Surrogate-model predictions

formula, symmetry, system, theory, binding energy (positive if they attract) (C_Hf(+1) + Li_i(+1) → C_Hf–Li_i(+2)) [eV]
monoclinic HfO2, P21/c, C on Hf's site next to interstitial Li, ML-estimated HSE06, 1.05